NiAl(110) on a Mo-terminated MoC(0001) substrate by ML-r²SCAN+rVV10 (remark: this method failed a lab check) => interfacial cleavage energy 4.1 J/m2
ZnSc3BAl2O10 in C2/c by ML-HSE06, on the structure from r²SCAN => ion-clamped dielectric constant from the HSE06 hybrid functional 3.5
V18Zn2Si3Ag in R3 by ML-r²SCAN+rVV10 => predicted bandgap energy 0.0 eV
interface of Ga0.5In0.5As with Al0.375In0.625P on a (110) InP substrate by ML-HSE06 with spin–orbit coupling (remark: this method failed a lab check) => Ev(first layer) - Ev(second layer) 0.5 eV
InN(11-20) covered by CuGaSe2(101), lattice match 2 by ML-r²SCAN+rVV10 with HSE06 band edges => Ev(film) - Ev(substrate) 0.7 eV
amorphous Si69B26Ni5 oxide by ML-r²SCAN+rVV10 (remark: a learned potential made the glass) => Young's modulus 51 GPa
ScAlP2O8 in Pmc21 by ML-r²SCAN, quasi-harmonic to first order => mean linear thermal expansion coefficient at 300 K from r2SCAN 5 ppm/K
NdMn9Si4 in I4/mcm, (001) surface by ML-r2SCAN => vacuum work function 3.5 eV